Machine-learning estimates, not calculations

ML-estimated hybrid DFT (HSE06) predicts that an Ag-for-Hf substitution adjacent to an Al-for-Hf substitution (AgHf–AlHf) in monoclinic HfO2 (space group P21/c) has a complex binding energy for Fermi level at the host's own trapped hole's level (positive if bound) of 0.56 eV.
surrogate hybrid DFT (HSE06) predicts that a Sn-for-C substitution adjacent to interstitial H (Sn_C–H_i) in 4H-SiC has a complex binding energy for (Sn_C-H_i)^•• formed from Sn_C^• + H_i^• (positive if bound) of 0.17 eV.